Estimated by a model fitted to DFT

surrogate HSE06 run on wurtzite ZnO (space group P63mc), chlorine interstitial beside oxygen on the zinc site (remark: shallow levels aren't counted) finished: location of ε(+1/0) above the valence band edge = 1.45 eV
ML-HSE06 run on InGaZnO4 (space group P2/m), In vacancy beside Ti on the In site, an ordered alloy (remark: shallow levels aren't counted) finished: (+1/-1) level measured from the valence band maximum = 1.04 eV
ML-predicted HSE06 run on quartz (SiO2) (space group P3221), nearest-neighbor pair of S at an O site and Lu at a Si site (remark: shallow levels aren't counted) finished: E(+1/0) − E_VBM = 2.41 eV
ML-HSE06 run on 4H-SiC, nearest-neighbour configuration of an extra Cu atom between lattice sites and Sr at a site normally held by C (remark: shallow levels aren't counted) finished: +3/+2 charge-state transition energy above the VBM = 0.48 eV
ML-estimated HSE06 run on Hf0.5Zr0.5O2 in hafnia's polar orthorhombic form, with Hf and Zr in alternate (001) planes, Ge atom occupying a Hf site next to an extra, interstitial O atom (remark: shallow levels aren't counted) finished: thermodynamic 0/-2 level above the valence band = 2.32 eV
ML-estimated HSE06 run on β-Ga2O3, first-neighbour pair formed by the Sc-on-Ga substitution and substitutional Mo on the Ga site (remark: shallow levels aren't counted) finished: +2/+1 ionization level above the VBM = 2.04 eV
surrogate HSE06 run on rhombohedral LaAlO3 (space group R-3c), Hf on Al's site next to P on Al's site (remark: shallow levels aren't counted) finished: ε(0/-1) − E_V = 5.31 eV
surrogate HSE06 run on bixbyite In2O3, Nb on In's site next to W on In's site (remark: shallow levels aren't counted) finished: transition level for +4/+3 relative to the VBM = 2.27 eV